1. (01-12) Mn9 Sc1 Zr2 surface (R-3m): ML-DFT-r2SCAN work function 3.8 eV
2. Pr3Bi2BC (Pm-3m): ML-r²SCAN+rVV10 (remark: 4f levels left out) estimated band gap 0.0 eV
3. Ti–B–Zn–O glass (26.1 at.% Ti, 6.4 at.% B, 2.8 at.% Zn and 64.7 at.% O): ML-r²SCAN with HSE06's shift (remark: a learned potential made the glass; this method failed a lab check) estimated Tauc gap 4.1 eV
4. (10-11) In1 Sb1 Se2 surface (R-3m): ML-r²SCAN+rVV10 work function 4.3 eV